Surrogate-model predictions

| crystal | symmetry | case | functional | result |
|---|---|---|---|---|
| beta-Ga2O3 | C2/m, #12 | Mo-P pair (Mo_{Ga}–P_{Ga}) | estimated HSE06 hybrid DFT | pair binding energy (positive = bound) for Mo_{Ga}^{+3} + P_{Ga}^{+2} → (Mo_{Ga}–P_{Ga})^{+5} -1.65 eV |
| GaN | - | Cd-Ti pair (Cd_{Ga}–Ti_{Ga}) | estimated HSE06 hybrid DFT | pair binding energy (positive = bound) for Cd_{Ga}^{0} + Ti_{Ga}^{+1} → (Cd_{Ga}–Ti_{Ga})^{+1} 0.25 eV |